# Approximate values from a learned model for possibly hypothetical materials (not first-principles results)

With ML-DFT-r2SCAN, we obtain for Mg-doped GeO$_{2}$ glass (24 cation % Mg) (remark: a learned potential made the glass) a formation energy E$_{f}$ of -2.26 eV per atom.